Machine-learning estimates, not calculations

[surrogate r²SCAN] zinc-blende gallium monophosphide, diffusion of interstitial Ca, q = +2: migration barrier = 1.46 eV
[estimated HSE] wurtzite beryllium monoxide, diffusion of interstitial Lu, q = +1: migration barrier = 1.3 eV